Machine-learning estimates for real and hypothetical materials (not calculations)

ML-r2SCAN run on Sc4Te2Se (space group R-3m), (0001)-oriented surface finished: γ_surf = 0.81 J m-2
ML-r2SCAN+rVV10 run on Cu-Hg-Bi compound Cu3HgBi (space group R3m), (11-20)-oriented surface finished: γ_surf = 0.86 J m-2
ML-r2SCAN run on Ba-Ni-Cu-Al compound BaNiCuAl5 (space group Imm2), (312)-oriented surface finished: γ_surf = 1.19 J m-2
ML-r2SCAN+rVV10 run on hafnium manganese silicide Hf2Mn3Si (space group P63/mmc), (0001)-oriented surface finished: γ_surf = 2.71 J m-2
ML-r2SCAN run on Li2Mg2Al2Ga3Sb3 (space group C2), (11-1)-oriented surface finished: γ_surf = 0.62 J m-2
ML-r2SCAN run on rubidium beryllium fluoride RbBeF3 (space group P212121), (103)-oriented surface finished: γ_surf = 0.32 J m-2
ML-r2SCAN run on Zr-Ir-Au compound Zr2IrAu3 (space group R-3m), (20-25)-oriented surface finished: γ_surf = 1.46 J m-2
ML-r2SCAN run on Cu2Si7Te16 (space group I-42m), (110)-oriented surface finished: γ_surf = 0.18 J m-2
ML-r2SCAN run on Mn-Ir-Be compound MnIrBe2 (space group Fm-3m), (111)-oriented surface finished: γ_surf = 2.33 J m-2
ML-r2SCAN+U+rVV10 run on sodium tungsten chloride NaW6Cl13 (space group P-1), (100)-oriented surface finished: γ_surf = 0.17 J m-2
ML-r2SCAN run on Cu-Al compound Cu3Al (space group I4/mmm), (110)-oriented surface finished: γ_surf = 1.72 J m-2
ML-r2SCAN+rVV10 run on Ta3Ti8C4N5 (space group C2/m), (10-1)-oriented surface finished: γ_surf = 2.12 J m-2